Estimated by a model fitted to DFT

Task: estimate the ML-r2SCAN+rVV10 result for the hexagonal tantalum diboride (10-12)/matlockite-type calcium hydride bromide (001) interface (remark: this method failed a lab check: work of separation).
Answer: work of separation 0.49 J/m²

Task: estimate the ML-r2SCAN+rVV10 result for Pd(001) on ZnTiO3(10−14) (ilmenite structure) (remark: this method failed a lab check: a work of adhesion's change between two substrates).
Answer: work of separation 1.24 J/m²

Q: What does ML-r2SCAN+rVV10 give for P63/mcm Hf5Si3(0001) on C2/m Ni3Sn4(20-1)?
A: The work of separation is 3.42 J/m².

Task: estimate the ML-r2SCAN+rVV10 result for the orthorhombic IrGe(011)/orthorhombic chromium monoboride (010) interface.
Answer: work of separation 3.58 J/m²

Q: What does ML-r2SCAN+rVV10 give for the trigonal V6C5(0001)/cubic lead selenide (111) interface (remark: this method failed a lab check: work of separation)?
A: The work of separation is 0.97 J/m².

Q: What does ML-r2SCAN+rVV10 give for the cubic zinc selenide (110)/orthorhombic indium(I) iodide (111) interface?
A: The work of separation is 0.49 J/m².

Task: estimate the ML-r2SCAN+rVV10 result for the tetragonal Zr2Ni(110)/ε-ZnO2H2(001) interface (remark: this method failed a lab check: work of separation).
Answer: work of separation 2.7 J/m²

Task: estimate the ML-r2SCAN+rVV10 result for the trigonal praseodymium oxysulfide (01-11)/rhombohedral LaCuO2(01-12) interface.
Answer: work of separation 1.04 J/m²